Crystal & Symmetry & System & Method & Remark & Result \\
\hline
triclinic Ba$_3$Sc$_2$TiBiBr$_3$O$_8$ & No. 2 & - & ML-HSE06 & - & estimated band gap 4.04 eV \\
monoclinic Cs$_6$AlSb$_3$ & No. 11 & - & ML-r²SCAN+rVV10 & - & mean electron effective mass 0.49 electron masses \\
orthorhombic Al$_3$Co$_2$GeO$_{10}$ & No. 36 & absolute temperature 300 K & ML-r2SCAN & - & isotopically pure lattice thermal conductivity 20.9 W/(m K) \\
Td-WTe$_2$/1L MoTe$_2$ contact & - & - & ML-r²SCAN+rVV10 with HSE06 band edges & this method failed a lab check & electron barrier 0.97 eV \\